Rough figures, taken from calculations and perturbed at random

Task: estimate the approximate HSE06 result for C at a site normally held by O in the first coordination shell of an interstitial H atom in monoclinic HfO2.
Answer: fixed-charge binding energy for C_O(-2) + H_i(-1) → C_O–H_i(-3) -0.39 eV

Task: estimate the approximate HSE06 result for a Hf atom occupying an Al site paired with a Zr atom occupying an Al site in α-Al2O3 (remark: some electrons of Hf_Al–Zr_Al(-3) may be the host's own).
Answer: -2/-3 thermodynamic level (from VBM) 7.99 eV

Task: estimate the approximate HSE06 result for a vacant Zr site in the first coordination shell of one H atom in an interstitial position in Hf0.5Zr0.5O2 in hafnia's polar orthorhombic form, with Hf and Zr in alternate (001) planes (remark: v_Zr can rearrange into a lower defect).
Answer: binding energy for E_F pinned at mid-gap 2.43 eV